Surrogate-model predictions for real and hypothetical materials (not simulated directly).

When In4IrBiO [P-6m2] is calculated with ML-r2SCAN+rVV10, the formation energy is -0.44 eV per atom.
When LaBe2Sb2 [P4/mbm] is calculated with ML-r2SCAN+rVV10, the formation energy is -0.40 eV per atom.
We ran ML-r2SCAN meta-GGA on BaLaCo4P4 [P4/mmm] and found that its formation energy is -0.93 eV per atom.
We ran ML-r2SCAN+U on MgCrO(BO3) [Pnma] and found that its formation energy is -2.73 eV per atom.
When Ag2InGe [Cmcm] is calculated with ML-r2SCAN meta-GGA, the formation energy is 0.11 eV per atom.
When Sr7CdO8 [Fm-3m] is calculated with ML-r2SCAN meta-GGA, the formation energy is -2.76 eV per atom.
When Mg2HfPt3 [P4/mmm] is calculated with ML-r2SCAN meta-GGA, the formation energy is -0.98 eV per atom.
When Sc4CuAu3 [P4/mmm] is calculated with ML-r2SCAN meta-GGA, the formation energy is -0.71 eV per atom.
We ran ML-r2SCAN meta-GGA on ScRh2SrB [P4/mmm] and found that its formation energy is -0.60 eV per atom.
We ran ML-r2SCAN meta-GGA on LaPd5Ge2 [P2221] and found that its formation energy is -0.72 eV per atom.
When BaTb2Rh [R3m] is calculated with ML-r2SCAN meta-GGA, the formation energy is -0.43 eV per atom.
We ran ML-r2SCAN+rVV10 on C2H13B11KNO [C2/m] and found that its formation energy is -0.31 eV per atom.